Properties predicted by machine learning for real and hypothetical materials (not simulated directly):

* Al0.625Ga0.375As/In0.0625Al0.1875Ga0.75As0.625P0.375 on InP(001): ML-HSE06 with spin–orbit coupling (remark: this method failed a lab check) valence-band edge of Al0.625Ga0.375As above that of In0.0625Al0.1875Ga0.75As0.625P0.375 -0.16 eV
* Cs3HgO(PO4) (space group Cm): ML-r2SCAN ε_s 6.7
* Ba4ZrSn2F20 (space group R-3): ML-r2SCAN high-frequency relative permittivity 2.39
* non-crystalline ZrO2–BaO–La2O3–Al2O3 (46.6 mol% ZrO2, 30.7 mol% BaO, 14.7 mol% La2O3, 8 mol% Al2O3): ML-r²SCAN+rVV10 (remark: a learned potential made the glass) Young's modulus of elasticity 79 GPa
* amorphous Ta64Ti24Ga12 oxide: ML-r²SCAN with HSE06's shift (remark: a learned potential made the glass; this method failed a lab check) estimated Tauc optical gap 4.42 eV
* Sc3RuC4 on GaAs(110): ML-r2SCAN interfacial energy per unit area (γ_int) -0.18 J m⁻²
* RbMgOF3 (space group Pbam): ML-r²SCAN+U CBM effective mass 10.9 m0
* La3Ni–amorphous alumina interface: ML-r2SCAN (remark: a learned potential made the glass) ideal work of separation with unrelaxed surfaces 3.12 J m⁻²